Values estimated by a neural network for possibly hypothetical materials (not calculations):

CsCrV<sub>2</sub>O<sub>7</sub> (C2, No. 5) by ML-r2SCAN+U -> hole effective mass m<sub>p</sub>* 8.5 mₑ
Au (001)/LiGaO<sub>2</sub> (010) by ML-r2SCAN+rVV10 with HSE06 band edges -> Schottky barrier to the conduction band 2.20 eV
amorphous SiO<sub>2</sub>/HfO<sub>2</sub> with a mixed-oxide dipole layer (75% Mo, 25% Mg) by ML-r2SCAN meta-GGA (remark: a learned potential made the glass; this method failed a lab check; the HfO2 is largely crystalline) -> ΔV<sub>T</sub> -0.246 V
Ge<sub>36</sub>H<sub>26</sub>Se<sub>4</sub> (P-42<sub>1</sub>m, No. 113) by ML-r2SCAN+rVV10 -> hole effective mass m<sub>p</sub>* 0.95 mₑ
ScTaZn6 (P4/mmm) by ML-r2SCAN meta-GGA -> K<sub>0</sub> 111 GPa
Hf3RhGa3B2 (R3m) by ML-r2SCAN meta-GGA -> Drude plasma frequency 3.05 eV
BaTiHf<sub>3</sub>O<sub>9</sub> (P-6c2, No. 188) by ML-r2SCAN meta-GGA (remark: without LO-TO splitting) -> top zone-centre optical mode 796 cm-1
Ba<sub>3</sub>GeS<sub>5</sub>(001) surface (I4/mcm, No. 140) by ML-r2SCAN+rVV10 -> surface formation energy 0.71 J m⁻²
Rb<sub>4</sub>In<sub>3</sub>AlS<sub>8</sub> (Cc, No. 9) by ML-r2SCAN+rVV10 -> K<sub>0</sub> 24.1 GPa
fcc Cr, dilute Sc impurity by ML-r2SCAN meta-GGA -> ΔH<sub>sol</sub> (elemental solute reference) 1.44 eV
VNi<sub>3</sub> (I4/mmm, No. 139) by ML-r2SCAN meta-GGA -> K<sub>0</sub> 239 GPa
Mo-doped Co at 750 K by ML-r2SCAN meta-GGA -> free energy change per solute atom on segregation from the bulk to grain boundaries -0.28 eV
Ca<sub>2</sub>SiO<sub>4</sub> (I4/mmm, No. 139), substitutional As on the Si site by ML-r2SCAN with HSE06 band edges (remark: further charges may be stable) -> (-/0) acceptor level above the valence band 4.00 eV
SrCaAgSb (F-43m), (110) surface, from the bulk band edges by ML-r2SCAN+rVV10 -> E<sub>vac</sub> − E<sub>VBM</sub> 3.00 eV
Rb<sub>2</sub>SrF<sub>4</sub>(201) surface (Pnma, No. 62), from the bulk band edges by ML-HSE06 hybrid DFT -> E<sub>vac</sub> − E<sub>VBM</sub> 7.92 eV
GaAs0.1875Sb0.8125/MgS0.875Se0.125 on MgS0.5Se0.5(110) by ML-HSE06+SOC (remark: this method failed a lab check) -> valence-band edge of the first layer above that of the second layer 2.54 eV
Fm-3m KI(100) on Fm-3m Mg2Sn(111) by ML-r2SCAN+rVV10 with HSE06 band edges -> valence-band edge of the film above that of the substrate -3.88 eV
La<sub>3</sub>Sn<sub>7</sub>/β-Ga<sub>2</sub>O<sub>3</sub> (001) interface by ML-r2SCAN meta-GGA -> specific interfacial energy -1.12 J m⁻²
Yb<sub>3</sub>Si<sub>5</sub>/AlGaN<sub>2</sub> (0001) interface by ML-r2SCAN meta-GGA -> specific interfacial energy 0.96 J m⁻²
CdGa3PSe5S3 (I-4) by ML-r2SCAN meta-GGA -> estimated E<sub>g</sub> 2.13 eV
Pnma SrZrO3(010) on Pca21 Bi2MoO6(110) by ML-r2SCAN+rVV10 (remark: this method failed a lab check) -> interfacial work of separation 1.22 J m⁻²
Rh (111)/Si-terminated W<sub>5</sub>Si<sub>3</sub> (110) by ML-r2SCAN+rVV10 (remark: this method failed a lab check) -> interfacial work of separation 4.51 J m⁻²
Mg<sub>3</sub>Cd<sub>3</sub>Ge<sub>6</sub>As<sub>4</sub>P<sub>8</sub> (I-4, No. 82), missing P atom, growth conditions most conducive to defect formation by ML-r2SCAN with HSE06 band edges (remark: further charges may be stable) -> formation energy with the Fermi level at midgap 1.82 eV
amorphous Hf72La19Ge9 oxide by ML-r2SCAN+rVV10 (remark: a learned potential made the glass) -> modulus of elasticity in tension 124 GPa
ZnBe<sub>4</sub>Se<sub>5</sub> (I-4, No. 82), substitutional Li on the Be site by an ML model of the study of a defect (r2SCAN+rVV10, against HSE06's band edges, with one trapped carrier's self-interaction removed) (remark: further charges may be stable) -> defect formation enthalpy at mid-gap E<sub>F</sub> under the growth conditions most favourable to the defect -0.20 eV
SrTiO3/Y0.5Bi0.5Al0.25Sc0.75O3 on LaGaO3(001) by an ML model of a dielectric-dependent hybrid+SOC (remark: this method failed a lab check) -> conduction-band edge of the second layer above that of the first layer 1.43 eV
La<sub>2</sub>PdScO<sub>6</sub> (C2/m, No. 12), neutral missing O atom, under oxygen-rich conditions by ML-r2SCAN meta-GGA -> formation energy E<sub>f</sub> 2.76 eV
Sr6IrPt (Amm2) by ML-r2SCAN meta-GGA -> estimated E<sub>g</sub> 0.00 eV
monolayer WSe2 on NbSe2 by ML-r2SCAN+rVV10 with HSE06 band edges (remark: this method failed a lab check) -> Schottky barrier to the conduction band 1.85 eV
face-centered cubic Pt (111)/cubic PbSe (111), fit 4 by ML-r2SCAN+rVV10 (remark: this method failed a lab check) -> interfacial work of separation 1.15 J m⁻²
Dy<sub>3</sub>Ta<sub>5</sub>P<sub>6</sub>W<sub>4</sub>N<sub>6</sub> (Pmmn, No. 59) by ML-r2SCAN, quasi-harmonic to first order -> direction-averaged linear expansion coefficient α<sub>L</sub>(300 K) computed with the r2SCAN functional 5.6 ppm/K
NbRhNi (Cmcm) by ML-r2SCAN meta-GGA -> Drude plasma frequency 3.52 eV